Approximate values from a learned model:

According to ML-r²SCAN, ScPd6Mg [I4/mmm] has a minimum Drude plasma frequency over polarization directions of 3.58 eV.
At the ML-r²SCAN level, Rh2Ni5Sn4 [C2/m, no. 12] shows a minimum Drude plasma frequency over polarization directions of 2.92 eV.
According to ML-r²SCAN, ThUReOs3 [F-43m] has a minimum Drude plasma frequency over polarization directions of 2.34 eV.
According to ML-r2SCAN+rVV10, Ba2InPd4Bi3 [P21/c] has a minimum Drude plasma frequency over polarization directions of 2.39 eV.